formula	space group	functional	maximum plasma frequency [eV]
hexagonal Sc2Ni12As7	P-6	ML-r²SCAN	2.8
hexagonal LaMgCs	P-62m	ML-r²SCAN	2.0
Y7Co4SrGe12	P4/m	ML-r²SCAN	3.2
orthorhombic Sc2HfRh3	Cmmm	ML-r²SCAN	5.6